ML-r2SCAN+rVV10 gives lanthanum(001) bonded to sodium oxide (110) (remark: this method failed a lab check) an interfacial work of separation of 1.44 J m-2. ML-r2SCAN+rVV10 gives palladium(001) bonded to ditungsten boride (101) (remark: this method failed a lab check) an interfacial work of separation of 5.04 J m-2. ML-r2SCAN+rVV10 predicts that silver(111) bonded to yttrium phosphate (100) (remark: this method failed a lab check) has an interfacial work of separation of 0.62 J m-2. ML-r2SCAN+rVV10 predicts that palladium(111) bonded to cobalt monosilicide (001) (remark: this method failed a lab check) has an interfacial work of separation of 3.97 J m-2. ML-r2SCAN+rVV10 gives platinum(001) bonded to hafnium nitride (001) (remark: this method failed a lab check) an interfacial work of separation of 4.62 J m-2. ML-r2SCAN+rVV10 predicts that tungsten(110) bonded to tantalum hemicarbide (01−11) (remark: this method failed a lab check) has an interfacial work of separation of 4.85 J m-2. ML-r2SCAN+rVV10 predicts that Al(111) on LaInO3(100) (orthorhombic perovskite structure) (remark: this method failed a lab check) has an interfacial work of separation of 1.77 J m-2. ML-r2SCAN+rVV10 gives Ir(001) on N-ended MoN(11−20) (δ-MoN structure) (remark: this method failed a lab check) an interfacial work of separation of 3.11 J m-2. ML-r2SCAN+rVV10 predicts that sodium(110) bonded to tin dioxide (101) (remark: this method failed a lab check) has an interfacial work of separation of 1.96 J m-2. ML-r2SCAN+rVV10 gives ruthenium aluminide (110) bonded to Sr-terminated SrVO₃(001) (remark: this method failed a lab check) an interfacial work of separation of 1.14 J m-2. ML-r2SCAN+rVV10 gives vanadium(110) bonded to lithium chloride (110) (remark: this method failed a lab check) an interfacial work of separation of 0.85 J m-2. ML-r2SCAN+rVV10 predicts that platinum(111) bonded to ruthenium diboride (210) (remark: this method failed a lab check) has an interfacial work of separation of 3.87 J m-2.